ML-r2SCAN meta-GGA predicts that triclinic YNaP2S6(0 2 -3) surface (space group P-1) has an E_vac − E_VBM of 6.3 eV.

ML-r2SCAN meta-GGA predicts that a (1 0 0)-oriented surface of tetragonal copper cadmium aluminum sulfide (CuCd2AlS4) (space group I-42m) has an E_vac − E_VBM of 5.5 eV.

ML-r2SCAN meta-GGA predicts that orthorhombic GaAuSiO5 (space group Aem2) has a modulus of rigidity of 32 GPa.

ML-r2SCAN meta-GGA predicts that ZrTiC2 (space group R-3m) has an intrinsic resistivity at 300 K of 16 uOhm cm.